Machine-learning estimates, not calculations

| compound | space group | case | method | complex binding energy for neutral defects (positive means attraction) [eV] |
|---|---|---|---|---|
| monoclinic HfO2 | P21/c | Zr on Hf's site next to interstitial Cr | ML-HSE06 | 0.1 |